compound, symmetry, method, resistivity–mean free path product (ρλ) [×10⁻¹⁶ Ω m²]
Au1 Ca3 Sn3, "C2/m, #12", ML-r²SCAN, 40.3
Co1 Ge2 Mg2 Ni1, "C2/m, #12", ML-r²SCAN, 19.4
Cu1 Mg7 Ni2, "I422, #97", ML-r²SCAN, 13.8
Cu3 Fe9 Mn3 Ni9 P8, "Pmmm, #47", ML-r²SCAN, 27.0